* Sb in R-3m, dilute La solute: ML-r²SCAN+rVV10 heat of solution from its element -1.26 eV
* TlSr2AcF8 in P1: ML-HSE06 hybrid DFT predicted band gap 5.93 eV
* Cd3Zn4BeO8 in P3m1, point defect Mn_Zn, growth conditions most conducive to defect formation: ML-r²SCAN with HSE06 band edges (remark: further charges may be stable) formation energy with Fermi level in mid gap -0.52 eV
* monolayer Bi2Te3 on Td-MoTe2: ML-r²SCAN+rVV10 unrelaxed work of separation 0.25 J/m²
* In3YTe6 in P2_1/m: ML-r²SCAN+rVV10, quasi-harmonic to first order mean linear thermal expansion at 300 K by r2SCAN 14.8 10⁻⁶/K
* P2_13 PtAl(100) contact on F-43m BAs(100): ML-r²SCAN+rVV10 with HSE06 band edges (remark: this method failed a lab check) electron barrier 1.57 eV
* amorphous Ge40Ga24Se36: ML-r²SCAN+rVV10 (remark: a learned potential made the glass) formation energy -0.22 eV/atom
* KAuCuCl3 in Cmcm: ML-r²SCAN+rVV10 electron effective mass 0.58 electron masses
* F-43m BAs(100)/R-3m RbNdSe2(0001) stack: ML-r²SCAN+rVV10 with HSE06 band edges (remark: 4f levels left out) valence offset (film less substrate) -0.28 eV
* HfGeF8 in Cccm: ML-r2SCAN meta-GGA hole mass 7.3 m_e
* tungsten in Pm-3n, isolated Sb impurity: ML-r2SCAN meta-GGA heat of solution from its element 1.92 eV
* Sr0.5Pb0.5TiO3/K0.5Ag0.5SbO3 interface on Ba0.5Pb0.5Sn0.5Ti0.5O3(001): an ML model of a dielectric-dependent hybrid + SOC (remark: this method failed a lab check) electron barrier from the first layer into the second -2.03 eV
* P4/mmm CoPt(001) on F-43m ZnS(100), fit 2: ML-r²SCAN+rVV10 (remark: this method failed a lab check) work of separation 2.31 J/m²
* DyAgTl2Br6(100) in Fm-3m, from the bulk band edges: ML-r²SCAN+rVV10 (remark: 4f levels left out) ionization energy 6.27 eV
* SnIn2BaTe3F2 in C2/m: ML-r²SCAN+rVV10 electron effective mass 0.34 electron masses
* Hg4Ag3Pu2F12 in P-3c1: ML-r2SCAN meta-GGA plasma frequency 1.93 eV
* Os3Th7(10-11) in P6_3mc: ML-RPBE adsorption energy of C by RPBE 1.14 eV
* amorphous 44.1HfO2–42.9GeO2–13Ta2O5 (mol%): ML-r²SCAN+rVV10 (remark: a learned potential made the glass) density 6.83 g/cm³
* amorphous Si0.72Sc0.28O1.307N0.369: ML-r2SCAN meta-GGA (remark: a learned potential made the glass) formation energy -2.65 eV/atom
* Ru2La in Fd-3m: ML-r²SCAN+rVV10 bulk modulus 148 GPa
* Sc3W5(101) in I4/mcm: ML-DFT-LDA work function 3.71 eV
* Mo2B/CdTe(110) interface: ML-r²SCAN with HSE06 band edges (remark: this method failed a lab check) electron barrier -0.06 eV
* HfNi2SnMo2O12 in P21/m: ML-r²SCAN+U (remark: without LO-TO splitting) highest zone-center phonon 882 cm⁻¹
* Th3InN5 in P4/ncc, point defect V_N: ML-HSE06 hybrid DFT (remark: further charges may be stable) transition level above valence band (+1/0) 2.49 eV
* Cs3RbLi2Al6F24 in P21/c: ML-r2SCAN meta-GGA static dielectric constant 6.39
* Ni2LiTe2 in P6_3/mmc: ML-r²SCAN+rVV10 bulk modulus 59 GPa
* AlZnPd6 in Cmmm: ML-r2SCAN meta-GGA formation energy -0.48 eV per atom
* AgP2O7 in R-3: ML-r²SCAN+U electron effective mass 3.5 electron masses
* ZnBa2N2 in I4/mmm, point defect Li_Zn: ML-HSE06 hybrid DFT (remark: further charges may be stable) transition level above valence band (0/-1) 0.22 eV
* amorphous Ti35Te27Bi25Pb13 oxide: ML-r²SCAN with HSE06's shift (remark: a learned potential made the glass; this method failed a lab check) predicted Tauc gap 3.60 eV
* Pd2TlO4 in I4_1/a: ML-r2SCAN meta-GGA formation energy -0.64 eV per atom
* MnCa2F8 in C2/m: ML-r²SCAN+U predicted band gap 3.05 eV